A fitted model's guesses for materials that may not exist.

ML-r2SCAN+rVV10 with HSE06 band edges run on cubic In2O3(110) deposited on tetragonal Ba2ZnN2(110) finished: valence band offset of the film with respect to the substrate = -2.28 eV
ML-r²SCAN run on CaYCu2 [P4/mmm] finished: E_f = -0.11 eV/atom